None of the values below was calculated or measured; each is a machine-learned estimate of what the named method would yield. Some random noise has been added.

We consider the Pt(111)/rock salt-structured VN(001) junction incorporating magnesium at 0.64 monolayer coverage (remark: not checked against measurements), for which the ML-estimated DFT-r2SCAN relaxed interfacial work of separation is about 1.34 J/m^2.
The ML-estimated DFT-r2SCAN functional places the work of separation after relaxation for the Pb(111)-on-B-ended aluminium diboride-structured ZrB2(0001) interface carrying magnesium at a dose of 1.2e15 cm^-2 (remark: not checked against measurements) at 1.3 J/m^2.
Turning to In(101) on rock salt-structured HfC(110) with carbon at 6.1 atoms per nm² between them (remark: this method has passed no lab check, and failed one on pairs that react), the ML-estimated r2SCAN+rVV10 separation energy per unit area (after relaxation, impurity kept on the side that minimizes the energy) amounts to 1.2 J/m^2.
Result for an interface holding 0.60 ML of chlorine between Au(111) and rutile-structured SnO2(101) (remark: not checked against measurements), ML-estimated DFT-r2SCAN level, relaxed work of separation (cost per unit area of detaching the film, with the impurity on the more favourable face): 0.1 J/m^2.
If ML-estimated DFT-r2SCAN is used for NiAl(110) on ζ-Fe2N-structured Mo2C(111) with 4.1e14 atoms/cm² of oxygen trapped beneath the film (remark: not checked against measurements), the resulting impurity-modified work of separation is 1.5 J/m^2.
Modelling AgMg(110) on Mg-ended aluminium diboride-structured MgB2(0001) with sulfur at an areal density of 7.8 nm^-2 where the two meet (remark: this method has passed no lab check, and failed one on pairs that react) with ML-estimated r2SCAN+rVV10, one finds that the relaxed work of separation (impurity left on the energetically preferred surface) is 1.8 J/m^2.
Question: For Bi(0001) bonded to Mo-ended cubic perovskite-structured SrMoO3(001) with 6.4 chlorine atoms per square nanometre in between (remark: this method has passed no lab check, and failed one on pairs that react), what is the work of separation (relaxed separated slabs minus the joined interface, per unit area, with the impurity on its preferred side) in ML-estimated r2SCAN+rVV10? Answer: 0.69 J/m^2.
Turning to an overlayer of Sb(0001) on X1 oxyorthosilicate-structured La2SiO5(100) with 1.9 oxygen atoms per square nanometre at the buried interface (remark: this method failed a lab check: a work of adhesion's change between two substrates), the ML-estimated r2SCAN+rVV10 relaxed separation work amounts to about 0.4 J/m^2.
Based on ML-estimated r2SCAN+rVV10, the film-substrate work of separation (including relaxation, with the impurity remaining on the surface where it is more stable) for Sr(001)/CrB-structured YSi(010) with chlorine at a dose of 7.1e14 cm^-2 between film and substrate (remark: this method has passed no lab check, and failed one on pairs that react) is estimated at about 0.7 J/m^2.
For a system consisting of Cu(001) on anti-anatase-structured Mo2N(001) with 6.7 atoms/nm² of nitrogen where the two meet (remark: this method has passed no lab check, and failed one on pairs that react), the ML-estimated r2SCAN+rVV10 relaxed work of separation is about 1.5 J/m^2.
The ML-estimated r2SCAN+rVV10 number for the relaxed separation energy per unit area of a layer of Ta(110) on a substrate of anti-rutile-structured Ti2N(111) with fluorine at an areal density of 11.7 nm^-2 sandwiched between them (remark: this method has passed no lab check, and failed one on pairs that react) is 1.1 J/m^2.
Evaluating the relaxed work of separation (cost per unit area of detaching the film, with the impurity on the more favourable face) for HfO2(111) (baddeleyite type) coated with Pd(001), with 10.3 atoms of hydrogen per square nanometre at the boundary (remark: this method failed a lab check: a work of adhesion's change between two substrates) with ML-estimated r2SCAN+rVV10 gives 1.0 J/m^2.
For the relaxed separation energy per unit area of Au(111)/Ti-ended aluminium diboride-structured TiB2(0001) with a sheet density of 1.4e15 zirconium atoms per cm² between film and substrate (remark: this method has passed no lab check, and failed one on pairs that react), ML-estimated r2SCAN+rVV10 yields about 4.66 J/m^2.
For reference, the ML-estimated DFT-r2SCAN relaxed separation work (lower of the values for leaving the impurity on the film or on the substrate) for anti-CdI2-structured Nb2C(01-11) covered first with 1.0e15 atoms/cm² of phosphorus and then with Ir(001) (remark: not checked against measurements) is about 1.9 J/m^2.
Note that the ML-estimated DFT-r2SCAN relaxed work of separation (impurity left on the energetically preferred surface) for the Cu(001)/ζ-Fe2N-structured V2C(111) interface with oxygen at 6.7 atoms per nm² (remark: not checked against measurements) is about 1.2 J/m^2.
Within ML-estimated r2SCAN+rVV10, the work of separation after relaxation for the Pt(001)/TiSi2(001) (C54 type) boundary decorated with boron at a coverage of 1.07 ML (remark: this method has passed no lab check, and failed one on pairs that react) comes to 2.7 J/m^2.
